Surrogate-model predictions for possibly hypothetical materials.

ML-r2SCAN+rVV10 with HSE06 band edges predicts that a hexagonal MoS2 (0001)/ZnRh2O4 (100) stack has an E_v(MoS2) - E_v(ZnRh2O4) of 0.7 eV. ML-r²SCAN predicts that a pair of Co_Pd and Pd_Co antisite defects in tetragonal Co13Pd2 in No. 136 (charge: 0) has an energy cost of swapping two nearby atoms of 0.0 eV.